amorphous Nb84Si16 oxide | ML-r2SCAN+rVV10 (remark: a learned potential made the glass) | mass density (ρ): 3.82 g/cm³
non-crystalline Ga0.94Zn0.06O1.47 | ML-r2SCAN+rVV10 (remark: a learned potential made the glass) | mass density (ρ): 5.25 g/cm³
non-crystalline Zn0.53Hf0.47O1.47 | ML-r2SCAN+rVV10 (remark: a learned potential made the glass) | mass density (ρ): 7.80 g/cm³
non-crystalline In0.5Hf0.25Si0.25O1.75 | ML-r2SCAN+rVV10 (remark: a learned potential made the glass) | mass density (ρ): 6.41 g/cm³
amorphous In73Ga12Al9Ge6 oxide | ML-r2SCAN+rVV10 (remark: a learned potential made the glass) | mass density (ρ): 6.30 g/cm³
amorphous Ge75Sn25 oxide | ML-r2SCAN+rVV10 (remark: a learned potential made the glass) | mass density (ρ): 4.40 g/cm³
non-crystalline yttrium gallium zirconium oxynitride (Ga/(Y+Ga+Zr) = 0.2, Zr/(Y+Ga+Zr) = 0.06, N/(N+O) = 0.5) | ML-r2SCAN+rVV10 (remark: a learned potential made the glass) | mass density (ρ): 5.14 g/cm³
non-crystalline Ga0.05B0.24Se0.71 | ML-r2SCAN+rVV10 (remark: a learned potential made the glass) | mass density (ρ): 3.81 g/cm³
non-crystalline B0.57Al0.2Mg0.12Si0.11O1.5 | ML-r2SCAN+rVV10 (remark: a learned potential made the glass) | mass density (ρ): 2.25 g/cm³
non-crystalline Zn0.92Hf0.08O1.08 | ML-r2SCAN+rVV10 (remark: a learned potential made the glass) | mass density (ρ): 6.02 g/cm³
non-crystalline Pb0.28Ti0.11Si0.48Sb0.13 | ML-r2SCAN+rVV10 (remark: a learned potential made the glass) | mass density (ρ): 6.07 g/cm³
non-crystalline Ge0.24Sb0.07Te0.69 | ML-r2SCAN+rVV10 (remark: a learned potential made the glass) | mass density (ρ): 5.52 g/cm³